Estimated by a model fitted to DFT

C-site La with an adjacent C vacancy in charge state +3 in SiC (3C) was studied in ML-predicted r2SCAN, where its migration barrier equals 6.05 eV. Within surrogate HSE06, a nearest-neighbor pair of hafnium in place of one aluminum atom and iron replacing an aluminum atom in wurtzite AlN [P63mc] (remark: shallow levels aren't counted) is found to have an energy of the -1/-2 transition below the conduction band bottom of 0.03 eV.